Surrogate-model predictions for known or invented materials.

[ML-r²SCAN+rVV10 with HSE06 band edges] 1L MoSSe (S side down)/CoSi2 (110) interface (remark: this method failed a lab check): n-type Schottky barrier height = 0.50 eV
[ML-r²SCAN+rVV10 with HSE06 band edges] 1L α-In2Se3 (octahedral In down)/Y (0001) interface (remark: this method failed a lab check): n-type Schottky barrier height = 0.05 eV
[ML-r²SCAN+rVV10 with HSE06 band edges] 1L MoSSe (Se side down)/Ir (111) interface (remark: this method failed a lab check): n-type Schottky barrier height = 1.02 eV
[ML-r²SCAN+rVV10 with HSE06 band edges] 1L arsenene/Au (110) interface (remark: this method failed a lab check): n-type Schottky barrier height = 0.65 eV
[ML-r²SCAN+rVV10 with HSE06 band edges] 1L MoSi2N4/VN (100) interface (remark: this method failed a lab check): n-type Schottky barrier height = 0.17 eV
[ML-r²SCAN+rVV10 with HSE06 band edges] 1L PbI2/VS2 interface (remark: this method failed a lab check): n-type Schottky barrier height = 1.37 eV
[ML-r²SCAN+rVV10 with HSE06 band edges] 1L SnS2/Pb (100) interface (remark: this method failed a lab check): n-type Schottky barrier height = 0.18 eV
[ML-r²SCAN+rVV10 with HSE06 band edges] 1L BiOBr/CuZn (110) interface (remark: this method failed a lab check): n-type Schottky barrier height = -0.25 eV
[ML-r²SCAN+rVV10 with HSE06 band edges] 1L PtS2/Bi (0001) interface (remark: this method failed a lab check): n-type Schottky barrier height = 0.48 eV
[ML-r²SCAN+rVV10 with HSE06 band edges] 1L arsenene/Zn (0001) interface (remark: this method failed a lab check): n-type Schottky barrier height = 0.64 eV
[ML-r²SCAN+rVV10 with HSE06 band edges] 1L MoSSe (Se side down)/HfSiS interface (remark: this method failed a lab check): n-type Schottky barrier height = 1.17 eV
[ML-r²SCAN+rVV10 with HSE06 band edges] 1L PtSe2/Td-WTe2 interface (remark: this method failed a lab check): n-type Schottky barrier height = 0.74 eV
[ML-r²SCAN+rVV10 with HSE06 band edges] monolayer BiOI on Ni(111) (remark: this method failed a lab check): n-type Schottky barrier height = -0.56 eV
[ML-r²SCAN+rVV10 with HSE06 band edges] monolayer InSe on NiAl(110) (remark: this method failed a lab check): n-type Schottky barrier height = 0.49 eV
[ML-r²SCAN+rVV10 with HSE06 band edges] monolayer WSSe (Se side down) on HfTe2 (remark: this method failed a lab check): n-type Schottky barrier height = 1.53 eV
[ML-r²SCAN+rVV10 with HSE06 band edges] 1L HfS2/IrO2 (110) interface (remark: this method failed a lab check): n-type Schottky barrier height = 0.98 eV
[ML-r²SCAN+rVV10 with HSE06 band edges] 1L GaTe/NiSi2 (110) interface (remark: this method failed a lab check): n-type Schottky barrier height = 0.86 eV
[ML-r²SCAN+rVV10 with HSE06 band edges] monolayer WSe2 on MoSi2(110) (remark: this method failed a lab check): n-type Schottky barrier height = 0.58 eV
[ML-r²SCAN+rVV10 with HSE06 band edges] 1L PtSe2/Sb (0001) interface (remark: this method failed a lab check): n-type Schottky barrier height = 0.41 eV
[ML-r²SCAN+rVV10 with HSE06 band edges] 1L MoS2/RhTe2 interface (remark: this method failed a lab check): n-type Schottky barrier height = 0.81 eV
[ML-r²SCAN+rVV10 with HSE06 band edges] monolayer BiOBr on Cu3Au(111) (remark: this method failed a lab check): n-type Schottky barrier height = -0.33 eV
[ML-r²SCAN+rVV10 with HSE06 band edges] 1L ZrNCl/RhTe2 interface (remark: this method failed a lab check): n-type Schottky barrier height = 0.50 eV
[ML-r²SCAN+rVV10 with HSE06 band edges] 1L TiS3/MoSi2 (110) interface (remark: this method failed a lab check): n-type Schottky barrier height = 0.16 eV
[ML-r²SCAN+rVV10 with HSE06 band edges] 1L PbI2/Pb (100) interface (remark: this method failed a lab check): n-type Schottky barrier height = -0.24 eV